Task: estimate the ML-r2SCAN meta-GGA result for HfCe in Cmcm.
Answer: predicted band gap E$_g$ 0.00 eV

Q: What does ML-r2SCAN meta-GGA give for Zn$_3$CuLa$_2$ in Pmm2?
A: The predicted band gap E$_g$ is 0.00 eV.

Task: estimate the ML-r2SCAN meta-GGA result for Al$_2$Rh$_6$B in P$\bar{4}$2$_1$m.
Answer: predicted band gap E$_g$ 0.00 eV

Task: estimate the ML-r2SCAN meta-GGA result for Sc4TiTaMo4C10 in P2/m.
Answer: predicted band gap E$_g$ 0.00 eV

Q: What does ML-r2SCAN+rVV10 give for Mn2InVTe5 in P1?
A: The predicted band gap E$_g$ is 0.00 eV.

Task: estimate the ML-r2SCAN+rVV10 result for C$_8$H$_{12}$ClN$_3$O in C2/c.
Answer: predicted band gap E$_g$ 3.51 eV

Task: estimate the ML-r2SCAN+U result for Pu$_4$Cl$_5$F$_4$ in P4$_2$/mnm.
Answer: predicted band gap E$_g$ 0.00 eV

Q: What does ML-r2SCAN+U give for Mg$_2$PbO$_4$ in Pbam?
A: The predicted band gap E$_g$ is 1.81 eV.